CaCo5P3 in No. 63 was studied in ML-r2SCAN meta-GGA, where its heat of formation equals -0.63 eV atom⁻¹.

glassy (SiO2)0.773(La2O3)0.153(Ta2O5)0.074 was studied in ML-r2SCAN meta-GGA (remark: a learned potential made the glass), where its energy of formation (E_form) equals -3.13 eV atom⁻¹.

single-layer PbI2 on a Ru(11-20) electrode was studied in ML-r2SCAN+rVV10 with HSE06 band edges (remark: this method failed a lab check), where its n-type Schottky barrier equals 0.65 eV.

Within ML-r2SCAN meta-GGA, MnSc7Br12 in No. 148 is found to have a G of 15.8 GPa.

Within ML-HSEsol, CsNa3TiS4 in No. 215 is found to have an estimated Eg of 3.85 eV.

Within ML-r2SCAN meta-GGA, F-doped Ag at 800 K is found to have a grain boundary segregation free energy of -0.59 eV.

FrMgInF6 in No. 74 was studied in ML-HSE06 hybrid DFT, where its estimated Eg equals 6.80 eV.

MgTi7VRh9 in No. 44 was studied in ML-r2SCAN meta-GGA, where its estimated Eg equals 0.00 eV.